Q: What does ML-DFT-HSE06 give for Si12H11ITe2O in P-1?
A: The estimated energy gap is 2.5 eV.

Task: estimate the ML-DFT-r2SCAN result for SrCa2SiO in P4/mmm.
Answer: shear modulus G 50 GPa

Task: estimate the ML model of a learned potential result for amorphous Si70La19Al11 oxynitride with 26% N.
Answer: density 3.5 g/cm3

Q: What does ML-DFT-r2SCAN give for a dilute Cu solute in W in Pm-3n?
A: The solution energy E_sol (elemental solute reference) is 1.2 eV.

Q: What does ML-DFT-r2SCAN give for InBiO2Se in P21/m (300 K)?
A: The monoisotopic lattice thermal conductivity is 2.9 W/(m K).

Task: estimate the ML-r2SCAN+rVV10 with HSE06 band edges result for HfSe2 monolayer on a Pd (100) electrode (remark: this method failed a lab check).
Answer: n-SBH 0.4 eV

Q: What does ML-DFT-r2SCAN give for Ca3Mg2Ga in Pcca?
A: The estimated energy gap is 0.0 eV.

Task: estimate the ML-r2SCAN+rVV10 result for Li2AgSb (110)/SrTe (100) (remark: this method failed a lab check).
Answer: interfacial work of separation 0.6 J m⁻²

Task: estimate the ML-DFT-r2SCAN result for YAl2N3 in P-3m1.
Answer: r2SCAN-BTE orientationally averaged lattice thermal conductivity at 300 K in the isotopically pure limit 9 W/(m K)

Q: What does ML-r2SCAN+U give for Mn2GaCuO6 in P1?
A: The shear modulus G is 81 GPa.

Q: What does ML-r2SCAN with HSE06 band edges give for O vacancy in BaBi2(P2O7)2 in P-1 (remark: further charges may be stable)?
A: The trap level Et − Ev (-1/0) is 4.9 eV.

Task: estimate the ML model of a learned potential result for glassy SiAlScOxNy (Si:Al:Sc = 91:5:4, O:N = 76:24).
Answer: density 2.5 g/cm3